At the ML-r2SCAN with spin–orbit coupling level, RbTl2PaTe4 [P2/m] shows a conduction spin splitting of 0.0 meV.

At the ML-r2SCAN with spin–orbit coupling level, Ca3TiO5 [I4/mcm] shows a conduction spin splitting of 0.0 meV.